Output of a DFT surrogate for materials that may not exist (not simulated directly):

SrTiF6 (#166) by ML-DFT (r2SCAN) -> me* in the ab plane 11.3 mₑ
AlZn2SnSbSe4 (#119) by ML-DFT (r2SCAN) -> me* in the ab plane 0.250 mₑ
CsInAl2Cl8 (#148) by ML-r²SCAN+rVV10 -> me* in the ab plane 0.71 mₑ
HgAl2S4 (I-4) by ML-DFT (r2SCAN) -> me* in the ab plane 0.264 mₑ